Estimated by a model fitted to DFT

{"compound": "HfO2", "space_group": "Pca21", "system": "interstitial Cr next to interstitial Na", "method": "ML-estimated HSE06", "remark": "shallow levels aren't counted", "transition level above valence band (+4/+3) [eV]": 1.93}